CdAs2 (P43212), (001) surface, from the bulk band edges / ML-r2SCAN / ionization energy 4.8 eV
Br2H10MnN4O2Te8 (C2/c), (101) slab, from the bulk band edges / ML-r2SCAN+rVV10 / ionization energy 4.7 eV
barium hafnium tungsten oxide (Ba6Hf5W3O22) (I-4), (001) slab, from the bulk band edges / ML-r2SCAN+U / ionization energy 2.8 eV
magnesium molybdenum nitride (Mg3MoN4) (Pmn21), (010) slab, from the bulk band edges / ML-HSE06 / ionization energy 5.6 eV
rubidium tetrathiomolybdate (Rb2MoS4) (Pnma), (100) slab, from the bulk band edges / ML-r2SCAN+rVV10 / ionization energy 5.3 eV
Gd2ZnTiO6 (P21/c), (10-1) surface, from the bulk band edges / ML-r2SCAN / ionization energy 6.3 eV
strontium metaantimonate (SrSb2O6) (P63/mcm), (10-10) slab, from the bulk band edges / ML-r2SCAN / ionization energy 7.6 eV
FMgO4SiY (C2/c), (110) slab, from the bulk band edges / ML-r2SCAN / ionization energy 7.4 eV